Crystal & Functional & Remark & Result \\
\hline
CaTiO3/Ge gate stack & ML-r²SCAN with hybrid band edges & a learned potential made the glass; this method failed a lab check & conduction-edge offset (CaTiO3 relative to Ge) 2.13 eV \\
Ge0.8B0.2O1.9/4H-SiC gate stack & ML-r²SCAN with hybrid band edges & a learned potential made the glass; this method failed a lab check & conduction-edge offset (Ge0.8B0.2O1.9 relative to 4H-SiC) 0.54 eV \\